# Learned estimates of DFT results for possibly hypothetical materials (not calculations)

When C₄Nb₇O₄OsSe₄ [P2, No. 3] is calculated with ML-HSE06 hybrid DFT, the estimated E_gap is 0.00 eV.